Machine-learning estimates, not calculations

## 3C-SiC (F-43m), As on Si's site next to Bi on C's site
ML-hybrid DFT (HSE06) results
pairing energy (energy cost of separating the pair) for neutral pair from neutral constituents: 0.46 eV

## wurtzite AlN, defect pair of a Ge-for-Al substitution and an interstitial C atom
ML-predicted hybrid DFT (HSE06) results
pairing energy (energy cost of separating the pair) for (Ge_Al-C_i) (q = +3) formed from Ge_Al (q = +1) + C_i (q = +2): -1.11 eV